Estimates for ideal, clean interfaces

Q: What does estimated r2SCAN+rVV10 give for Na(110) on BaO(110) (rock salt structure) (remark: this method failed a lab check: a work of adhesion's change between two substrates)?
A: The work of separation is 0.61 J/m².

Q: What does estimated r2SCAN+rVV10 give for a NiSi(001)/MgAl$_2$C$_2$(10$\bar{1}$1) stack (remark: this method failed a lab check: work of separation)?
A: The work of separation is 2.2 J/m².